Surrogate-model predictions

zinc-blende BAs, substitutional N on the As site with Ta at a site normally held by B as its nearest neighbour by estimated HSE06 (remark: shallow levels aren't counted) => +1/0 level, VBM-referenced 1.04 eV